# A fitted model's guesses

Crystal; Space group; Functional; Result
MgLaAuZn; F-43m; ML-DFT (r2SCAN); interband ε2 (5 eV) 6.79
TaNi2N3; Cmc21, orthorhombic; ML-DFT (r2SCAN); Poisson ratio 0.359
HfFe2O2; Pnma, orthorhombic; ML-DFT (r2SCAN); Curie Weiss temperature 628 K
Al2BiBO6; Pm, monoclinic; ML-DFT (r2SCAN); universal anisotropy index 0.55